{"compound": "trigonal BMo2O8Tl", "space_group": "P-3m1", "method": "ML-r2SCAN shifted to the HSE06 gap", "refractive index at 589 nm (across c)": 2.0}
{"compound": "monoclinic AgNi2Sc2", "space_group": "C2/c", "method": "ML-r2SCAN", "elastic constant (C13) [GPa]": 87}
{"compound": "triclinic C20H20MnN6O10", "space_group": "P-1", "method": "ML-r2SCAN+rVV10 shifted to the HSE06 gap", "refractive index at long wavelengths": 1.8}
{"compound": "trigonal AlHf2Rh3", "space_group": "P-3m1", "method": "ML-r2SCAN", "colour CIELAB (L*)": 68}